ML estimates for materials that may not exist.

Task: estimate the ML-HSE06 result for BiInO₃ (space group I4₁/amd) (remark: without LO-TO splitting).
Answer: highest optical phonon frequency at Γ 626 cm^-1

Q: What does ML-r2SCAN+rVV10 give for amorphous Ge₁₁As₁₂Te₆₉Se₈ (remark: a learned potential made the glass)?
A: The density ρ is 5.37 g cm⁻³.

Q: What does ML-r²SCAN give for amorphous As79Al21 oxynitride with 33% N (remark: a learned potential made the glass)?
A: The formation energy E_f is -1.55 eV atom⁻¹.

Q: What does ML-r2SCAN+U give for RaCuMoF₈ (space group Aea2)?
A: The m_h* is 15.5 m0.